Properties predicted by machine learning for known or invented materials (not first-principles results).

[an ML model of the study of adsorption in HSE06 (starting from r²SCAN's structures)] N6SiW3 (space group P-62m, no. 189), (11-21) facet: HSE06 ΔE_ads(H) = -1.5 eV
[ML-RPBE] Ca3Er7Ir4Ta18W2 (space group P4/mmm, no. 123), (110) facet: RPBE-calculated adsorption energy E_ads for OH = -2.2 eV
[ML-RPBE] CaO4TlV (space group Pnma, no. 62), (210) facet: oxygen adsorption energy calculated with the RPBE functional = 2.7 eV
[an ML model of the study of adsorption in HSE06 (starting from r²SCAN's structures)] body-centered cubic ruthenium, (110) facet: HSE06 ΔE_ads(S) = -2.7 eV
[ML-RPBE] ordered BaIn0.5Ga1.5 (space group Fmmm, no. 69), (351) facet: sulfur adsorption energy calculated with the RPBE functional = -1.9 eV
[ML-RPBE] AuLa5Sn3 (space group P6_3/mcm, no. 193), (11-22) facet: hydrogen adsorption energy calculated with the RPBE functional = -0.7 eV
[an ML model of the study of adsorption in HSE06+D4 (starting from r²SCAN's structures)] AcAuTl (space group Pnma, no. 62), (210) facet: energy change on fluorine adsorption using the HSE06 hybrid functional with Grimme's D4 dispersion = -2.3 eV
[ML-r²SCAN] Nb4NiSi (space group P4/mcc, no. 124), (211) facet: adsorption energy E_ads of O at the r2SCAN level = -2.9 eV
[ML-r²SCAN] HfAlC (space group P63/mmc), (10-14) surface: adsorption energy E_ads of H at the r2SCAN level = -1.0 eV
[ML-r²SCAN] MoN5W2 (space group Pc, no. 7), (001) facet: adsorption energy E_ads of F at the r2SCAN level = -0.9 eV
[ML-r²SCAN] Ag3GaIn9Zn3 (space group P6/mmm, no. 191), (21-30) facet: adsorption energy E_ads of C at the r2SCAN level = 4.1 eV
[an ML model of the study of adsorption in HSE06 (starting from r²SCAN's structures)] F16Ir3Mn2O6Rb6 (space group C2/m, no. 12), (20-1) facet: HSE06 ΔE_ads(H) = -1.0 eV
[ML-RPBE] Al3VZr2 (space group R-3m, no. 166), (01-15) facet: RPBE-calculated adsorption energy E_ads for OH = -1.6 eV
[an ML model of the study of adsorption in HSE06 (starting from r²SCAN's structures)] FeGe3Mn3 (space group P-1, no. 2), (11-1) facet: HSE06 ΔE_ads(H) = -0.5 eV
[ML-RPBE] Ti4TaBi2 (space group I4/mcm), (211) surface: RPBE-calculated adsorption energy E_ads for COOH = -2.2 eV
[ML-RPBE] MnPd6Pt2 (space group C2/m, no. 12), (110) facet: RPBE-calculated adsorption energy E_ads for CO = -1.6 eV